Crystal, Symmetry, Theory, Formation enthalpy [eV atom⁻¹]
Gd9Hf6Al3Zn5Re, No. 25, ML-PBEsol, -0.23
Ca3Zn2O4(OLi)F, No. 166, ML-HSE06+D3, -2.56
VAs2O6, No. 4, ML-r2SCAN+U, -1.71
Ba6IrIn5, No. 65, ML-r2SCAN, -0.42